# Approximate values from a learned model for known or invented materials

Calculations on Al₂Ca₄Sb₂Se₃ [P6₃/mmc] with ML-HSEsol (remark: without LO-TO splitting) yield a highest phonon wavenumber at q = 0 (without LO–TO splitting) of 386 cm-1.

Calculations on phosphorus on the zinc site (P_Zn) in zinc tin diphosphide (ZnSnP₂) [Pna2₁] with ML-r2SCAN with HSE06 band edges (remark: further charges may be stable) yield a trap level Et − Ev (-/0) of 1.28 eV.

Calculations on one silicon and one indium atom with their lattice sites swapped in InSiY [R3̄m] (charge: 0) with ML-DFT-r2SCAN yield an E_f (close antisite pair) of 0.63 eV.

With ML-r2SCAN with HSE06 band edges, we obtain for a sulfur atom occupying a nitrogen lattice site (S_N) in MgN₂Zr [I4₁/amd] (in the growth environment that most promotes this defect) (remark: further charges may be stable) a defect formation energy with EF halfway between the VBM and CBM of 1.31 eV.

Calculations on InGaAs₂ (110) covered by TiCu₂Al with ML-DFT-r2SCAN yield an interfacial energy of 0.86 J/m2.

Calculations on the (110) surface plane of La₄PtRu₃ [Im3̄m] with ML-RPBE yield a RPBE-calculated adsorption energy E_ads for OH of -1.32 eV.

Calculations on CdF₂MnO₂ [P1̄] with ML-r2SCANh (remark: without LO-TO splitting) yield a highest phonon wavenumber at q = 0 (without LO–TO splitting) of 779 cm-1.

Calculations on the (010) surface plane of Mg₃SeTe₂ [Cc] (from the bulk band edges) with ML-r2SCAN+rVV10 yield an ionization energy of 6.22 eV.

Calculations on the (011) surface plane of O₇ThV₂ [Fmm2] with ML-DFT-r2SCAN yield an ionization energy of 8.13 eV.

Calculations on a scandium atom occupying a strontium lattice site (Sc_Sr) in CaO₄Sr₃ [Cmmm] with ML-r2SCAN with HSE06 band edges (remark: further charges may be stable) yield a trap level Et − Ev (0/+) of 4.76 eV.

Calculations on Pm3̄m NiAl (110) on top of P3₁21 GeO₂ (101̄1) with ML-r2SCAN+rVV10 with HSE06 band edges (remark: this method failed a lab check) yield a ΦBn of 0.73 eV.

Calculations on MoNaNbO₆ [P4₂nm] (temp. 300 K) with ML-r2SCAN+U yield a lattice thermal conductivity without isotope scattering of 2.14 W/(m K).

Calculations on amorphous Bi₅₅Se₂₈Si₁₇ with ML-r2SCAN+rVV10 (remark: a learned potential made the glass) yield a Young's modulus of elasticity of 25.7 GPa.

Calculations on TiY₂Zr [Cmcm] with ML-DFT-r2SCAN yield a G-modulus of 29.6 GPa.

Calculations on amorphous Mg₇₃La₁₅Mn₁₂ with ML-DFT-r2SCAN (remark: a learned potential made the glass; the modulus is about 15% above a fully relaxed glass's) yield a Young's modulus of elasticity of 39.4 GPa.

Calculations on Pm3̄m Cu₃Au (110) on top of R3m GeTe (112̄0) with ML-r2SCAN+rVV10 with HSE06 band edges (remark: this method failed a lab check) yield a ΦBn of 0.58 eV.

With ML-r2SCAN+rVV10, we obtain for Pm3̄m ZrIr₃ (111) on Fm3̄m YN (100) (remark: this method failed a lab check) a work of separation of 2.27 J/m2.

Calculations on crystalline Nb₃Ta deposited on SiO₂ with ML-DFT-r2SCAN (remark: a learned potential made the glass) yield a work per unit area to separate the interface without relaxation of 2.43 J/m2.

With ML-HSE06 + SOC, we obtain for the interface of GaSb₀.₆₈₇₅As₀.₃₁₂₅ with In₀.₃₁₂₅Al₀.₂₅Ga₀.₄₃₇₅As, pseudomorphic on In₀.₁₈₇₅Ga₀.₈₁₂₅As(001) (remark: this method failed a lab check) a valence band offset of GaAs₀.₃₁₂₅Sb₀.₆₈₇₅ with respect to In₀.₃₁₂₅Al₀.₂₅Ga₀.₄₃₇₅As of 0.86 eV.

Calculations on As₂F₇Rb [P1] with ML-DFT-r2SCAN (remark: without LO-TO splitting) yield a highest phonon wavenumber at q = 0 (without LO–TO splitting) of 653 cm-1.

Calculations on OSe [P4/nmm] with ML-DFT-HSE06 yield an estimated energy gap of 0.66 eV.

With ML-DFT-r2SCAN, we obtain for Na2SnO3 [C2/c] an average electron effective mass of 0.35 m_0.

Calculations on Pt(111) on LaAlO3(10−14) (rhombohedral perovskite structure) with ML-r2SCAN+rVV10 with HSE06 band edges yield a ΦBn of 2.38 eV.

Calculations on amorphous Y₂O₃-doped ZrO₂ (21.2 mol% Y₂O₃) with ML-r2SCAN with HSE06's shift (remark: a learned potential made the glass; this method failed a lab check) yield an estimated Tauc bandgap Eg of 5.18 eV.